Al$_3$Co$_2$In$_2$ (C2/m, no. 12) by ML-r²SCAN -> Fermi-level spin polarization 0 %
Sr$_2$CaTeO$_6$ (C2/m, no. 12) by ML-HSE -> electronic dipole polarizability 14.6 Å³ per formula unit